Surrogate-model predictions for known or invented materials:

formula, symmetry, functional, plasma frequency [eV]
ordered CaMg0.5Zn1.5Ag2, #115, ML-DFT-r2SCAN, 5.81